A fitted model's guesses for known or invented materials.

ML-r²SCAN run on Cu3Ca electrode on amorphous HfO2 (remark: a learned potential made the glass) finished: work of adhesion Wad for rigid separation = 2.34 J/m2
ML-r²SCAN with HSE06's shift run on amorphous Sc80Cu15Mg5 oxide (remark: a learned potential made the glass; this method failed a lab check) finished: estimated Tauc gap = 4.42 eV